Machine-learning estimates, not calculations

* HfZrO<sub>4</sub> [Pc, monoclinic], (Ta<sub>Hf</sub>–W<sub>Zr</sub>) defect complex, ordered alloy phase: ML-predicted hybrid DFT (HSE06) (remark: shallow levels aren't counted) E(3+/2+) - E<sub>VBM</sub> 3.06 eV
* ferroelectric orthorhombic HfO<sub>2</sub>, (C<sub>O</sub>–Mo<sub>Hf</sub>) defect complex: surrogate hybrid DFT (HSE06) (remark: shallow levels aren't counted) E(1−/2−) - E<sub>VBM</sub> 4.34 eV
* wurtzite AlN [P6<sub>3</sub>mc, hexagonal], (As<sub>N</sub>–Mg<sub>Al</sub>) defect complex: ML-hybrid DFT (HSE06) (remark: shallow levels aren't counted) E(3+/2+) - E<sub>VBM</sub> 0.66 eV
* α-Al<sub>2</sub>O<sub>3</sub> [R-3c, rhombohedral], (Nb<sub>Al</sub>–K<sub>i</sub>) defect complex: surrogate hybrid DFT (HSE06) (remark: shallow levels aren't counted) E(3+/2+) - E<sub>VBM</sub> 3.36 eV
* monoclinic ZrO<sub>2</sub>, (Be<sub>Zr</sub>–In<sub>Zr</sub>) defect complex: surrogate hybrid DFT (HSE06) (remark: shallow levels aren't counted) E(0/1−) - E<sub>VBM</sub> 1.05 eV
* 4H-SiC [P63mc], Ga on Si's site next to Lu on C's site: ML-estimated hybrid DFT (HSE06) (remark: shallow levels aren't counted) E(1−/2−) - E<sub>VBM</sub> 2.98 eV
* wurtzite GaN [P63mc], F on N's site next to interstitial N: ML-estimated hybrid DFT (HSE06) (remark: shallow levels aren't counted) E(2+/1+) - E<sub>VBM</sub> 0.32 eV
* h-BN, (Al<sub>B</sub>–Ni<sub>i</sub>) defect complex: surrogate hybrid DFT (HSE06) (remark: shallow levels aren't counted) E(1−/2−) - E<sub>VBM</sub> 5.29 eV